Surrogate-model predictions

cubic In2O3, single W atom replacing In next to one P atom in place of a host O atom | surrogate HSE06 (remark: shallow levels aren't counted) | location of ε(+8/+6) above the valence band edge 0.72 eV
hexagonal GaN, Si at a site normally held by N and substitutional Sr on the Ga site on neighbouring sites | surrogate HSE06 (remark: shallow levels aren't counted) | transition level above valence band (-1/-2) 2.37 eV